However they are worded, all statements below give machine-learned estimates of the named method's results, not calculations or measurements. Some random noise has been added.

The entry for a single Co interstitial at the interface of Si(110) with an overlayer of IrSn2 (remark: an idealized interface) records the ML-estimated DFT (r2SCAN) interfacial dopant segregation energy as -2.3 eV.
Evaluating the relaxed work of separation (impurity left on the energetically preferred surface) for a layer of Rh(001) on a substrate of polar orthorhombic hafnia-structured HfO2(100) with 8.9e14 atoms/cm² of N sandwiched between them (remark: this method failed a lab check: a work of adhesion's change between two substrates) with ML-estimated r²SCAN+rVV10 gives about 0.9 J/m^2.
ML-estimated hybrid DFT (HSE06) | Ru(Si)-Sc(i) in zincblende Si0.5Ge0.5 (F-43m, no. 216, modeled as an ordered alloy) | E_b for neutral pair from neutral constituents (energy released on pairing) | about 1.68 eV
Checked the ML-estimated hybrid DFT (HSE06) complex binding energy (sum of the two neutral formation energies minus that of the neutral pair) for an added Co atom on top of the layer in the first coordination shell of an extra Ni atom on the monolayer in monolayer WSe2 and got 1.04 eV.
If you need the segregation energy (negative when the best interface site is more stable than a site inside the semiconductor) for interstitial W located at the Si(110)/NbGe2 boundary (remark: an idealized interface), ML-estimated DFT (r2SCAN) gives -3.0 eV.
With the ML-estimated r²SCAN+rVV10 functional, the relaxed work of separation for a layer of Au(111) on a substrate of NbN(001) with 1.1e15 atoms/cm² of P sandwiched between them (remark: this method has passed no lab check, and failed one on pairs that react) works out to about 1.6 J/m^2.
For interstitial Cu at the interface that Si(110) forms with HfN (rock salt) (remark: an idealized interface), the ML-estimated DFT (r2SCAN) segregation energy (best interface site versus semiconductor bulk, negative values favour pile-up) is -1.04 eV.
For a film of Ru(0001) on rock salt-structured TaN(001) with 1/2 ML of Cl at the interface (remark: this method has passed no lab check, and failed one on pairs that react), ML-estimated r²SCAN+rVV10 gives the relaxed separation energy per unit area as 0.93 J/m^2.
The short answer is that the ML-estimated hybrid DFT (HSE06) binding energy (positive if they attract) (between neutral defects) for S on Se's site next to interstitial Na in zinc-blende ZnSe (F-43m) is 1.03 eV.
The relaxed work of adhesion for Ir(111) on OsB2(110) with Al at a dose of 7.5e14 cm^-2 between them (remark: this method has passed no lab check, and failed one on pairs that react), according to ML-estimated r²SCAN+rVV10, is 3.14 J/m^2.
For reference, the ML-estimated hybrid DFT (HSE06) pairing energy (neutral pair from neutral constituents, positive if bound) for the Re_Si-Ba_Si complex in zinc blende Si₀.₅Ge₀.₅ (an ordered alloy) is 0.7 eV.
This section concerns Li(110) in contact with TaN-terminated Ta2N(-12-11) across an interface containing 13.7 atoms/nm² of C (remark: this method has passed no lab check, and failed one on pairs that react), whose interfacial work of separation in ML-estimated r²SCAN+rVV10 is about 2.6 J/m^2.
Modelling Au(111) in contact with BaO(001) across an interface containing C at a coverage of 1/3 ML (remark: not checked against measurements) with ML-estimated DFT (r2SCAN), one finds that the interfacial work of separation is 0.4 J/m^2.
Method: ML-estimated hybrid DFT (HSE06); property: neutral-pair binding energy; structure: the nearest-neighbour pair of an empty W lattice site and B on the W sublattice in monolayer WS2; value: 1.9 eV.
The ML-estimated DFT (r2SCAN) functional places the work of separation (relaxed, with the impurity staying on whichever surface gives the lower energy) for the Cu(111)/baddeleyite-structured HfO2(111) junction incorporating Zr impurities at 8.2e14 cm⁻² (remark: not checked against measurements) at 2.3 J/m^2.
Question: For a single Nb interstitial at the interface of Nb3Ge on SiGe(110) (remark: an idealized interface), what is the solute segregation energy (energy with the dopant at its preferred interface site less that with it in the semiconductor) in ML-estimated DFT (r2SCAN)? Answer: -2.1 eV.
